Estimates, from a fitted model

Columns: ML-estimated static dielectric constant; ML-estimated shear modulus [GPa]; ML-estimated atomic volume [Å³]
KGaTiO4 | 9.5 25.3 15.9
BaTiNb2O8 | 91 61 13.7
Cd0.89Zn0.11As2 | 16.8 21.7 25
CeYGaO5 | 16.0 61 13.7
AgTa0.35Nb0.65O3 | 364 67 12.2
LaNdO3 | 28.7 59 16.0
LiBr0.73Cl0.27 | 12.5 17.3 20
ZnSi(GeO3)3 | 6.8 49.9 12.7
Ca3NdV3O12 | 10.9 40.1 13.9
cubic Pb1.97Ba0.03SnSbO6.5 (space group Fd-3m, No. 227) | 55 59 13.9
monoclinic BaTiSiO5 (space group C2/c, No. 15) | 35.3 61 13.1
Ca2O3 | 10.0 57 13.2
GdGeTaO6 | 21.7 72 12.3
Gd4Mn3Cu2O11 | 18.2 55 12.3
KCl0.2Br0.8 | 4.85 8.0 35
trigonal O0.94S0.06 (space group P3121, No. 152) | 3.89 5.2 14.9
Sr2ScVO6 | 39.3 82 12.5
Sr4Al6O13 | 9.2 41.4 14.9
triclinic Gd2Te5O13 (space group P-1, No. 2) | 18.8 32.7 15.0
OsBr2S | 8.5 13.7 24
K6PO5F | 7.6 14.4 18.3
CaTiB2O6 | 13.6 65 10.4
ZrSi1.2Cu2Ge2.8S12 | 10.5 20.2 22
Sc2W3O9 | 21.4 80 11.4
DyCNbO6 | 16.4 51 11.9
Na4SeO5 | 7.5 30.5 12.5
LiMn2O5 | 15.0 57 10.1
Sr2SnGeO6 | 17.3 96 12.2
BaZr0.998Cr0.002O3 | 48.3 102 14.7
NdTaSe4 | 22.2 24.0 25
monoclinic trimagnesium diarsenate (space group P21/c, No. 14) | 6.5 45.4 12.3
monoclinic LiErS2O8 (space group P21/m, No. 11) | 7.6 30.6 12.2